Crystal, Symmetry, System, Theory, Remark, Result
Al2SiO5, "C2/c, monoclinic", "(001) face, from the bulk band edges", ML-HSE06 hybrid DFT, -, ionization potential 8.58 eV
"junction between LaSc0.25In0.75O3 and La0.5Y0.5Sc0.5Lu0.5O3, (001) orientation, at the in-plane lattice constant of KTaO3", -, -, an ML model of a dielectric-dependent hybrid + SOC, this method failed a lab check, hole barrier from the first layer into the second -0.08 eV
amorphous Ta79La13P8 oxide, -, -, ML-r²SCAN+rVV10, a learned potential made the glass, Young's modulus 82 GPa
V2Sc3Y3N8, "P-6m2, hexagonal", -, ML-r2SCAN meta-GGA, -, resistivity at 300 K 75 μΩ cm
BiIn2AlSe6, C2/c, -, ML-HSE06 hybrid DFT, -, predicted band gap 1.90 eV
Ca2Y2O5, C2/m, Ca on Y's site, ML-DD-RSH-CAM, further charges may be stable, transition level above valence band (0/-1) 1.88 eV
Rh14Nb8Ti11Mg9, "Immm, orthorhombic", -, ML-r2SCAN meta-GGA, -, formation energy -0.52 eV/atom
Tc-doped Ag at 600 K, -, -, ML-r2SCAN meta-GGA, -, free energy of segregation to grain boundaries -0.04 eV
NiZr4P, "P4/mcc, tetragonal", -, ML-r2SCAN meta-GGA, -, resistivity at 300 K 90 μΩ cm
Mo4AlPo8, "F-43m, cubic", -, ML-HSE06 hybrid DFT, -, electronic permittivity 15.7
Ga4AlSc3O12, "Cmmm, orthorhombic", -, ML-r2SCAN meta-GGA, -, static dielectric constant 16.2
ML h-BN/IrTe2, -, -, ML-r²SCAN+rVV10 with HSE06 band edges, this method failed a lab check, electron barrier 3.79 eV
SrSe, Fm-3m, "Pd on Sr's site, in the growth that favours it most", ML-r²SCAN+rVV10 with HSE06 band edges, further charges may be stable, formation energy with Fermi level in mid gap 1.61 eV
ML GeS/HfSiS, -, -, ML-r²SCAN+rVV10, -, unrelaxed work of separation 0.32 J/m²
SnBa3B2SeS6, "P6_3/mmc, hexagonal", (10-10) face, ML-r2SCAN meta-GGA, -, surface energy 0.31 J/m2
In2Ni9Mn, "P4/mmm, tetragonal", -, ML-r2SCAN meta-GGA, -, predicted band gap 0.00 eV